Formula, Space group, System, Theory, Remark, Formation energy in the +1 charge state with the Fermi level at the valence band maximum [eV]
KY3Hf6Cu2N12, "I41md, tetragonal", "interstitial H atom, under the most favorable growth conditions for the defect", ML-r²SCAN with HSE06 band edges, further charges may be stable, -0.1
barium calcium telluride Ba2CaTe3, "P-3m1, trigonal", "substitutional In impurity at the Ba site, under the most favorable growth conditions for the defect", ML-r²SCAN+rVV10 with HSE06 band edges, further charges may be stable, 0.1